ML estimates for known or invented materials (not first-principles results):

With an ML model of a dielectric-dependent hybrid + SOC, we obtain for β-Al0.5In0.25Ga1.25O3/β-Al0.75Sc1.25O3 on β-Ga2O3(001) (remark: this method failed a lab check) a hole barrier from β-Al₀.₅In₀.₂₅Ga₁.₂₅O₃ into β-Al₀.₇₅Sc₁.₂₅O₃ of 0.16 eV. Calculations on Rh₂Ta₉S₆ in P-62m, #189 with ML-r2SCAN yield an intrinsic resistivity at 300 K of 168 μΩ-cm. Calculations on Cs₃Li₃VZnTe₈ in Pccm, #49 with ML-r2SCAN+rVV10 yield a predicted band-gap energy of 0.26 eV. With ML-HSE06, we obtain for La₃CuO₆ (0 1 -1) in P-1, #2 (from the bulk band edges) an IP of 6.44 eV. With ML-r2SCAN+rVV10, we obtain for AsNi (3 2 1) in I-43d, #220 a work function Φ of 4.97 eV. Calculations on a single Ba ↔ In site swap in Ba₃In₂N₄ in C2/c, #15 (charge: 0) with ML-r2SCAN+rVV10 yield a site-exchange energy for two neighboring atoms of 2.58 eV. With ML-r2SCAN, we obtain for CoTaTe₃ in C2/m, #12 an intrinsic resistivity at 300 K of 164 μΩ-cm. With ML-r2SCAN with HSE06 band edges, we obtain for a vanadium atom occupying a magnesium lattice site in alpha-magnesium sulfate (remark: further charges may be stable) a trap level E_t − E_v (+/0) of 3.34 eV. With ML-RPBE, we obtain for the (001) surface of Mn5Fe2SnO10 in C2 an energy of oxygen adsorption with the revised Perdew–Burke–Ernzerhof (RPBE) functional of 1.13 eV. With ML-r2SCAN+rVV10, we obtain for amorphous Se₀.₄₃In₀.₃₁As₀.₁₇Sn₀.₀₉ (remark: a learned potential made the glass) a density of 5.65 g cm⁻³. Calculations on In(101)/fluorite-structured ThO₂(111) with ML-r2SCAN+rVV10 (remark: this method failed a lab check) yield an interface separation energy of 0.57 J/m^2. With ML-r2SCAN+rVV10, we obtain for Si–Ti–O–N glass (30.2 at.% Si, 4.1 at.% Ti, 59.8 at.% O and 5.9 at.% N) (remark: a learned potential made the glass) a formation energy of -2.79 eV atom⁻¹. With ML-r2SCAN, we obtain for SrMg₂N₂ (10-11) in P-3m1, #164 (from the bulk band edges) an IP of 2.89 eV. Calculations on Lu₂Nb₂O₇ in Fd-3m, #227 with ML-r2SCAN yield a bulk modulus K of 206 GPa. With ML-HSE06, we obtain for Ca₂Nd₂O₂S₃ (0 0 1) in C2/m, #12 (from the bulk band edges) (remark: 4f levels left out) an IP of 5.69 eV. With ML-r2SCAN, we obtain for Ba₃Au₈ (1 1 4) in Immm, #71 a r²SCAN adsorption energy of CO of -0.54 eV.